Estimates for ideal, clean interfaces

YPO4(110) (I41/amd) with a Ti3AlC(111) (Pm-3m) overlayer / ML-r²SCAN+rVV10 (remark: this method failed a lab check: work of separation) / work of separation: 1.91 J/m²
Gd2BiO2(101) (I4/mmm) with an YSi(010) (Cmcm) overlayer / ML-r²SCAN+rVV10 / work of separation: 1.7 J/m²
RuAl2(111) (Fddd) with a Mg2Sn(110) (Fm-3m) overlayer / ML-r²SCAN+rVV10 / work of separation: 1.66 J/m²
Pbcn V2C(110) on Pm-3m SrZrO3(110) / ML-r²SCAN+rVV10 (remark: this method failed a lab check: work of separation) / work of separation: 2.38 J/m²
SrMg(100) (Pm-3m) with a ZrB2(11-20) (P6/mmm) overlayer / ML-r²SCAN+rVV10 / work of separation: 2.63 J/m²
VIr3(111) (Pm-3m) with a TiW(100) (Fd-3m) [bcc (100)] overlayer / ML-r²SCAN+rVV10 / work of separation: 4.97 J/m²
BaTiSi3O9(0001) (P-6c2) with a V3Ge(111) (Pm-3n) overlayer / ML-r²SCAN+rVV10 (remark: this method failed a lab check: work of separation) / work of separation: 2.12 J/m²
P42/mnm CrO2(110) on Cmcm YSi(111) / ML-r²SCAN+rVV10 / work of separation: 2.98 J/m²
CoSi(100) (P213) with an AuSn(0001) (P63/mmc) overlayer / ML-r²SCAN+rVV10 / work of separation: 2.35 J/m²
Pr(0001) (P63/mmc) with a Pt(111) (Fm-3m) overlayer / ML-r²SCAN+rVV10 / work of separation: 4.5 J/m²
C2/m CuAl(001) on I4/mmm Sr2ZnN2(001) / ML-r²SCAN+rVV10 (remark: this method failed a lab check: work of separation) / work of separation: 1.64 J/m²
Fm-3m Pt(111) on F-43m BeSe(111)A / ML-r²SCAN+rVV10 (remark: this method failed a lab check: work of separation) / work of separation: 1.59 J/m²